BaTa2O6 (Pmma, no. 51) by ML-r2SCAN meta-GGA → electronic permittivity 4.7
Ag3Zn2F7 (C2, no. 5) by ML-r2SCAN meta-GGA → electronic permittivity 3.0
Ti4O3F9 (C2, no. 5) by ML-HSE06 hybrid DFT → electronic permittivity 4.0
Mg24Sc7BSb24 (P212121, no. 19) by ML-r2SCAN and r2SCAN+rVV10 → electronic permittivity 12
Gd2NiO4 (Cmce) by ML-HSE06 hybrid DFT → electronic permittivity 4.5
CaBe2Sb2 (P-3m1, no. 164) by ML-HSE06 hybrid DFT → electronic permittivity 10
Rb3CuO3 (P21/c) by ML-HSE06 hybrid DFT → electronic permittivity 3.3
K2O (Fd-3m, no. 227) by ML-r2SCAN meta-GGA → electronic permittivity by r2SCAN 2.9